Compound	Space group	System	Theory	Remark	Result
Sr4Nb2O9	Pbcn	(311) surface	ML-r²SCAN+rVV10	-	surface energy 1.09 J/m2
junction between β-Ga$_{1.75}$Al$_{0.25}$O$_3$ and β-Ga$_2$O$_3$ on β-Al$_{0.75}$Ga$_{1.25}$O$_3$(001)	-	-	an ML model of a dielectric-dependent hybrid + SOC	this method failed a lab check	electron barrier from the first layer into the second -0.20 eV
BaGa$_5$	P6/mmm	(10-10) surface	ML-r²SCAN+rVV10	-	work function 2.74 eV
amorphous V0.8Si0.2O1.16N0.29 on monolayer MoTe2	-	-	ML-r²SCAN with hybrid band edges	a learned potential made the glass; this method failed a lab check	electron barrier 0.39 eV